Surrogate-model predictions

Task: estimate the ML-predicted HSE06 result for the Lu_Hf-Cr_i complex in monoclinic HfO2.
Answer: neutral binding energy 3.72 eV